Learned estimates of DFT results for real and hypothetical materials (not first-principles results)

Compound  Space group  System  Theory  Remark  Result
Mg₂In₆Sn  C2/m  -  ML-r2SCAN+rVV10  -  bulk modulus B 45.9 GPa
K₉Zr₂In₄Sn₃N₃  R-3m  -  ML-r2SCAN  -  bulk modulus B 22.6 GPa
Ni (001)/CaTiO₃ (001) (orthorhombic perovskite type) interface  -  -  ML-r2SCAN+rVV10 with HSE06 band edges  -  n-type Schottky barrier 0.29 eV
LiNbO₂F₂(10-1) surface  P2₁/c  from the bulk band edges  ML-r2SCAN  -  ionization energy 8.82 eV
Y₃Pt₂FeIr₂Zn  Amm2  -  ML-r2SCAN  -  plasma frequency 2.53 eV
Mg₂NF (001) [I4₁/amd]/CaCd₂As₂ (0001) [P-3m1] interface  -  -  ML-r2SCAN+rVV10 with HSE06 band edges  -  Ev(Mg₂NF) - Ev(CaCd₂As₂) -1.61 eV
amorphous Zr70Ca22B4P4  -  -  ML-r2SCAN  a learned potential made the glass  gravimetric density 4.79 g/cc
Na₂O (110) [Fm-3m]/PbZrO₃ (001) [Pbam]  -  -  ML-r2SCAN+rVV10  this method failed a lab check  interface separation energy 1.73 J/m²
Re₂₀Zn₃Al₇  Cmmm  -  ML-r2SCAN  -  elastic shear modulus 137 GPa
AuZn (111) [Pm-3m]/Ge (100) [Fd-3m]  -  -  ML-r2SCAN+rVV10  this method failed a lab check  interface separation energy 1.96 J/m²
Hf₄Zr₁₂SbP₃C₁₂  R-3m  -  ML-r2SCAN  -  direction-averaged coefficient of linear thermal expansion (CLTE) at room temperature 6.6 10⁻⁶/K
non-crystalline tin-germanium-tellurium (20 at.% Sn, 65 at.% Ge and 15 at.% Te)  -  -  ML-r2SCAN  a learned potential made the glass  static relative permittivity 31.7
HfY₃Se₂  I4mm  -  ML-r2SCAN  -  bulk modulus B 74 GPa
MnRhTiS₄  Cm  -  ML-r2SCAN  -  estimated energy band gap 0.00 eV
LaPaTe₄(10-11) surface  R-3m  from the bulk band edges  ML-HSE06  -  ionization energy 5.51 eV
K₂O₂  Immm  -  ML-r2SCAN  -  bulk modulus B 33.1 GPa